Estimates, from a fitted model

# ML-estimated bulk modulus [GPa]; ML-estimated modulus of rigidity [GPa]
Zn₂In₂O₇ (zinc indium oxide) | 170, 59
NbSe (niobium selenide) | 140, 78
Cs₂Ag₂Al₁₀O₁₇ (cesium silver aluminum oxide) | 110, 48.4
Mn2OSO3 | 73, 30.4
Bi₁.₃Sb₀.₇Te₃ | 37, 19.2
SnSi3Te4 [R3m] | 31, 15.7
Co₀.₉Mn₀.₁O (cobalt manganese oxide) | 180, 66
NaPb₃AuBr₁₀ (sodium lead gold bromide) | 20, 6.5
PrB₂ (praseodymium boride) | 140, 107
YbP12Os4 | 180, 99
Bi₆O (bismuth oxide) | 45, 15.4
Ba₅P₈ (barium phosphide) [C2/m] | 41, 21.3
GeSb2S4 | 27, 16.9
Cr0.005NaO4Sc0.995Si | 110, 60
BaGa₉Pt₂ intermetallic | 80, 36.0
AgSe₂ (silver selenide) | 56, 15.7
Mn₁.₈Mg₀.₂Sb (manganese magnesium antimonide) | 59, 33.7
MnNiSe2 | 61, 27.4
Sm₄W₃ intermetallic | 71, 26.0
DyBr₃O₉ | 36, 18.9
CaFe₃Ta₃O₁₃ (calcium iron tantalum oxide) | 180, 80
YSi3Ir | 140, 64
CaOs₄Sb₁₂ [Im3̄] | 110, 54
TmP (thulium phosphide) | 100, 66
Fe₃InK₆SbF₁₈ | 46, 19.7
P₂S₃ | 14, 11.0
Tl2MoCl6 | 20, 9.4
KBaF₃ (potassium barium fluoride) | 40, 19.4
Al₀.₄₆Pt₃.₅₄ intermetallic | 270, 75
CsRbV₂O₆ (cesium rubidium vanadium oxide) | 26, 12.9
Cs₃BH₆ | 12, 6.3
Ni2GaC | 170, 61